Machine-learning estimates, not calculations

{"compound": "gallium(III) phosphide", "system": "Nb_{Ga}–Mn_{i} complex", "method": "estimated hybrid DFT (HSE06)", "remark": "shallow levels aren't counted", "transition level below conduction band (0/-1) [eV]": 0.35}
{"compound": "monoclinic ZrO2", "space_group": "P21/c", "system": "I on O's site next to In on Zr's site", "method": "ML-hybrid DFT (HSE06)", "remark": "shallow levels aren't counted", "transition level below conduction band (+2/0) [eV]": 4.22}
{"compound": "argutite (germania)", "system": "H_{i}–Mn_{i} complex", "method": "surrogate hybrid DFT (HSE06)", "remark": "shallow levels aren't counted", "transition level below conduction band (+4/+3) [eV]": 2.9}
{"compound": "rhombohedral LAO", "space_group": "R-3c", "system": "Ti_{La}–Y_{La} complex", "method": "ML-hybrid DFT (HSE06)", "remark": "shallow levels aren't counted", "transition level below conduction band (0/-1) [eV]": 0.81}
{"compound": "cubic zinc sulphide", "system": "C_{S}–Sn_{Zn} complex", "method": "ML-predicted hybrid DFT (HSE06)", "remark": "shallow levels aren't counted", "transition level below conduction band (+1/0) [eV]": 2.77}
{"compound": "aluminum arsenide", "system": "Mg_{Al}–Zr_{Al} complex", "method": "surrogate hybrid DFT (HSE06)", "remark": "shallow levels aren't counted", "transition level below conduction band (0/-1) [eV]": 0}
{"compound": "cadmium telluride", "system": "Fe_{Cd}–Se_{Te} complex", "method": "ML-estimated hybrid DFT (HSE06)", "remark": "shallow levels aren't counted", "transition level below conduction band (+1/0) [eV]": 1.51}
{"compound": "monoclinic hafnia", "space_group": "P2_1/c", "system": "B_{Hf}–La_{Hf} complex", "method": "surrogate hybrid DFT (HSE06)", "remark": "shallow levels aren't counted", "transition level below conduction band (0/-1) [eV]": 4.24}
{"compound": "aluminum nitride", "system": "Se_{N}–C_{i} complex", "method": "surrogate hybrid DFT (HSE06)", "remark": "shallow levels aren't counted", "transition level below conduction band (+5/+3) [eV]": 5.32}
{"compound": "silicon", "system": "Pd_{Si}–Pd_{Si} complex", "method": "ML-estimated hybrid DFT (HSE06)", "remark": "shallow levels aren't counted", "transition level below conduction band (0/-1) [eV]": 0.26}
{"compound": "zinc-blende InP", "space_group": "F-43m", "system": "As on In's site next to interstitial K", "method": "estimated hybrid DFT (HSE06)", "remark": "shallow levels aren't counted", "transition level below conduction band (+2/+1) [eV]": 1}
{"compound": "gallium(III) nitride", "system": "Re_{Ga}–Si_{Ga} complex", "method": "ML-estimated hybrid DFT (HSE06)", "remark": "shallow levels aren't counted", "transition level below conduction band (+1/0) [eV]": 0.64}
{"compound": "zinc blende SiGe", "space_group": "F-43m", "system": "C_{Ge}–H_{i} complex, an ordered alloy", "method": "estimated hybrid DFT (HSE06)", "remark": "shallow levels aren't counted", "transition level below conduction band (0/-1) [eV]": 0.52}
{"compound": "gallium(III) arsenide", "system": "W_{Ga}–V_{As} complex", "method": "ML-estimated hybrid DFT (HSE06)", "remark": "shallow levels aren't counted", "transition level below conduction band (+2/+1) [eV]": 0.84}
{"compound": "germanium", "system": "Te_{Ge}–V_{Ge} complex", "method": "ML-estimated hybrid DFT (HSE06)", "remark": "shallow levels aren't counted", "transition level below conduction band (0/-1) [eV]": 0.52}
{"compound": "sinoite (disilicon dinitride oxide)", "system": "C_{i}–H_{i} complex", "method": "estimated hybrid DFT (HSE06)", "remark": "shallow levels aren't counted", "transition level below conduction band (+2/+1) [eV]": 6.07}
{"compound": "IGZO", "space_group": "P2/m", "system": "Sn_{In}–Sr_{Ga} complex, an ordered alloy", "method": "surrogate hybrid DFT (HSE06)", "remark": "shallow levels aren't counted", "transition level below conduction band (+1/0) [eV]": 2.51}
{"compound": "2H-molybdenum disulphide", "space_group": "P6_3/mmc", "system": "P_{S}–Zn_{Mo} complex", "method": "surrogate hybrid DFT (HSE06)", "remark": "shallow levels aren't counted", "transition level below conduction band (-1/-2) [eV]": 0.44}
{"compound": "zinc(II) oxide", "system": "Ca_{Zn}–O_{i} complex", "method": "ML-estimated hybrid DFT (HSE06)", "remark": "shallow levels aren't counted", "transition level below conduction band (+2/+1) [eV]": 2.46}
{"compound": "beta-gallium(III) oxide", "space_group": "C2/m", "system": "C_{O}–P_{O} complex", "method": "surrogate hybrid DFT (HSE06)", "remark": "shallow levels aren't counted", "transition level below conduction band (+3/+1) [eV]": 1.82}
{"compound": "HfZrO4", "space_group": "Pc", "system": "Sc on Hf's site next to Zn on Zr's site, an ordered alloy", "method": "estimated hybrid DFT (HSE06)", "remark": "shallow levels aren't counted", "transition level below conduction band (+1/0) [eV]": 4.99}
{"compound": "cubic scandia", "space_group": "Ia-3", "system": "Cl_{i}–Cr_{i} complex", "method": "estimated hybrid DFT (HSE06)", "remark": "shallow levels aren't counted", "transition level below conduction band (+1/0) [eV]": 1.98}
{"compound": "magnesia", "system": "Sn_{Mg}–V_{Mg} complex", "method": "surrogate hybrid DFT (HSE06)", "remark": "shallow levels aren't counted", "transition level below conduction band (+2/+1) [eV]": 6.49}
{"compound": "low quartz (silicon dioxide)", "system": "P_{Si}–Zn_{Si} complex", "method": "ML-hybrid DFT (HSE06)", "remark": "shallow levels aren't counted", "transition level below conduction band (-1/-3) [eV]": 0.26}
{"compound": "alpha-aluminum oxide", "system": "In_{Al}–W_{Al} complex", "method": "ML-hybrid DFT (HSE06)", "remark": "shallow levels aren't counted", "transition level below conduction band (+3/+2) [eV]": 5.66}
{"compound": "2H-WS2", "space_group": "P63/mmc", "system": "S on W's site next to interstitial F", "method": "surrogate hybrid DFT (HSE06)", "remark": "shallow levels aren't counted", "transition level below conduction band (0/-1) [eV]": 1.41}
{"compound": "cuprite (copper(I) oxide)", "system": "F_{i}–N_{i} complex", "method": "ML-hybrid DFT (HSE06)", "remark": "shallow levels aren't counted", "transition level below conduction band (+1/0) [eV]": 1.46}
{"compound": "alpha-SnO", "space_group": "P4/nmm", "system": "C on O's site next to P on Sn's site", "method": "ML-predicted hybrid DFT (HSE06)", "remark": "shallow levels aren't counted", "transition level below conduction band (+5/+3) [eV]": 0.54}
{"compound": "boron nitride", "space_group": "F-43m", "system": "F_{N}–V_{N} complex", "method": "ML-estimated hybrid DFT (HSE06)", "remark": "shallow levels aren't counted", "transition level below conduction band (+1/0) [eV]": 1.53}
{"compound": "cubic diamond (carbon)", "system": "Be_{C}–Pt_{C} complex", "method": "estimated hybrid DFT (HSE06)", "remark": "shallow levels aren't counted", "transition level below conduction band (0/-1) [eV]": 2.25}